Cr in Cu at 900 K was studied in ML-DFT (r2SCAN), where its free energy of segregation to grain boundaries equals -0.30 eV.
K dissolved in Ni at 600 K was studied in ML-DFT (r2SCAN), where its free energy of segregation to grain boundaries equals -2.01 eV.
Within ML-DFT (r2SCAN), Sn in Al at 550 K is found to have a free energy of segregation to grain boundaries of -0.67 eV.
C in Mo at 750 K was studied in ML-DFT (r2SCAN), where its free energy of segregation to grain boundaries equals -2.23 eV.
Cl solute in hcp Co at 750 K was studied in ML-DFT (r2SCAN), where its free energy of segregation to grain boundaries equals -1.10 eV.
N in Ti at 600 K was studied in ML-DFT (r2SCAN), where its free energy of segregation to grain boundaries equals -0.06 eV.
Tc dissolved in Cu at 900 K was studied in ML-DFT (r2SCAN), where its free energy of segregation to grain boundaries equals -0.29 eV.
Within ML-DFT (r2SCAN), N in Mo at 550 K is found to have a free energy of segregation to grain boundaries of -2.17 eV.
Within ML-DFT (r2SCAN), Cd dissolved in Rh at 800 K is found to have a free energy of segregation to grain boundaries of -0.59 eV.
Ti dissolved in Ni at 550 K was studied in ML-DFT (r2SCAN), where its free energy of segregation to grain boundaries equals -0.41 eV.
Zr solute in hcp Co at 450 K was studied in ML-DFT (r2SCAN), where its free energy of segregation to grain boundaries equals -0.91 eV.
Within ML-DFT (r2SCAN), O solute in hcp Co at 400 K is found to have a free energy of segregation to grain boundaries of -0.91 eV.